- Nb5Zr (P4/mmm): ML-DFT-r2SCAN interband ε_2 at 1.25 eV 25.6
- Mg3Pd2Cu (P4/mmm): ML-DFT-r2SCAN interband ε_2 at 1.25 eV 9.5
- NiAg3 (Pmmm): ML-DFT-r2SCAN interband ε_2 at 1.25 eV 22.9
- Sr10Mg5Zn5Ag2 (C2/m): ML-DFT-r2SCAN interband ε_2 at 1.25 eV 21.4
- CrFe2Sn (P4/nmm): ML-DFT-r2SCAN interband ε_2 at 1.25 eV 30.5
- ScSeAs2 (R-3m): ML-DFT-r2SCAN interband ε_2 at 1.25 eV 8.9
- Mn2Co4Au2N (I4/mmm): ML-DFT-r2SCAN interband ε_2 at 1.25 eV 27.1
- In3AsTe2 (Immm): ML-DFT-r2SCAN interband ε_2 at 1.25 eV 4.80
- Ca3Au2Ga4 (C2/m): ML-DFT-r2SCAN interband ε_2 at 1.25 eV 24.5
- La4Cu6NiRu4 (P-6m2): ML-DFT-r2SCAN interband ε_2 at 1.25 eV 40.6
- Ti2Pt7AlAs3 (I-4m2): ML-DFT-r2SCAN interband ε_2 at 1.25 eV 34.0
- MgVRhIr (P4mm): ML-DFT-r2SCAN interband ε_2 at 1.25 eV 31.5
- ZrSc2Ge (Cmcm): ML-DFT-r2SCAN interband ε_2 at 1.25 eV 24.3
- Ag3Sb8Pd24Ru8Au (R-3m): ML-DFT-r2SCAN interband ε_2 at 1.25 eV 40.2
- YCoP (P4/nmm): ML-r2SCAN+rVV10 interband ε_2 at 1.25 eV 21.0
- Ca4La4Sb9Au4Se3 (P21/m): ML-DFT-r2SCAN interband ε_2 at 1.25 eV 10.9